Surrogate-model predictions for possibly hypothetical materials:

Calculations on WFeTeO6 (P2_12_12, orthorhombic) with ML-r2SCAN+rVV10 yield a predicted band gap of 1.18 eV.

Calculations on Ga6La5Ca (C2/m, monoclinic) with ML-r²SCAN yield a predicted band gap of 0.00 eV.

With ML-r2SCAN+rVV10, we obtain for BaRa3Te4 (Cmmm, orthorhombic) a predicted band gap of 2.09 eV.

With ML-r2SCAN+rVV10, we obtain for SnPdTe3 (R-3m, rhombohedral) a predicted band gap of 0.00 eV.

Calculations on La10Si17 (Imm2, orthorhombic) with ML-r²SCAN yield a predicted band gap of 0.00 eV.

Calculations on ordered Ca0.5Ba0.5Te (R-3m, rhombohedral) with ML-r²SCAN yield a predicted band gap of 1.86 eV.

With ML-r²SCAN, we obtain for Pt2La3Si7 (Cmmm, orthorhombic) a predicted band gap of 0.00 eV.

Calculations on Y2CoBBi (Cmcm, orthorhombic) with ML-r2SCAN+rVV10 yield a predicted band gap of 0.00 eV.